Calculated results with some random noise added

## monoclinic HfO2 (space group P21/c), complex formed by oxygen-site carbon and hafnium-site zirconium
approximate HSE06 hybrid DFT results
(+/3+) level relative to the valence band maximum: 2.62 eV